{"formula": "Mg2PtSeS2", "sg": "Cmc2_1, no. 36", "xc": "ML-r2SCAN, quasi-harmonic to first order", "mean linear thermal expansion at 300 K by r2SCAN [10⁻⁶/K]": 6}
{"formula": "Co5Au3", "sg": "C2221", "xc": "ML-DFT (r2SCAN)", "mean linear thermal expansion at 300 K [ppm/K]": 15}